Neural-network predictions for materials that may not exist (not calculations):

formula  symmetry  system  functional  remark  result
glassy Si0.85Ta0.1Y0.05O1.21N0.544  -  -  an ML model of a learned potential  -  density 3.29 g/cm³
monoclinic GeMoO2  P2/c, No. 13  -  ML-r2SCAN+U+rVV10  -  mean linear thermal expansion at 300 K 6.7 ppm/K
SmTa3N6  P21/m  Ta and Sm on each other's sites, charge: 0  ML-r²SCAN  -  energy to exchange two nearby atoms 2.08 eV
In0.375Ga0.625As0.375Sb0.625/Hg0.25Cd0.75S0.375Se0.4375Te0.1875, (001) orientation, at the in-plane lattice constant of GaSb  -  -  ML-HSE06 + spin-orbit coupling  this method failed a lab check  electron barrier from the first layer into the second -0.29 eV
amorphous Ge40Ta29Si16Zr15 oxide  -  -  ML-r²SCAN  a learned potential made the glass  static dielectric constant 9.9
monoclinic SnSr5Te6  C2/m, No. 12  Te vacancy, in the growth that favours it most  ML-r2SCAN+rVV10 with HSE06 band edges  further charges may be stable  formation energy with Fermi level in mid gap 2.90 eV
glassy 24.4La2O3·23.7Al2O3·43SiO2·8.9TiO2  -  -  an ML model of a learned potential  -  density 4.05 g/cm³
CuPdWO6  P-421m  neutral O vacancy, O-rich  ML-r²SCAN  -  formation energy 1.40 eV
monoclinic AgGaSe2O8  C2/m, No. 12  -  ML-G0W0 from HSE06 with spin-orbit coupling  -  estimated band gap 4.77 eV
rhombohedral KRb4Fr3Cl8  R-3m, No. 166  -  ML-r2SCAN+rVV10  -  mean electron effective mass 0.41 electron masses
glassy 85.2Y2O3·14.8MgO  -  -  ML-r2SCAN+rVV10  a learned potential made the glass  formation energy -3.72 eV/atom
monoclinic GaLa4TeSe2  P2/m, No. 10  -  ML-HSE06  -  estimated band gap 0.00 eV
In0.6875Al0.3125As0.8125P0.1875/In0.75Al0.25As0.6875Sb0.3125, (001) orientation, at the in-plane lattice constant of GaAs  -  -  ML-HSE06 + spin-orbit coupling  this method failed a lab check  hole barrier from the first layer into the second -0.64 eV
orthorhombic SrTeO4  Pbcn, No. 60  La substituting for Sr, in the growth that favours it most  ML-r2SCAN with HSE06 band edges  further charges may be stable  formation energy with Fermi level in mid gap -0.35 eV
Cu15As9O32  C2/m  -  ML-r²SCAN  -  estimated band gap 0.00 eV
NdSb3Te6  R-3m  Ge on Sb's site, in the growth that favours it most  ML-r2SCAN+rVV10 with HSE06 band edges  further charges may be stable  formation energy with Fermi level in mid gap 0.10 eV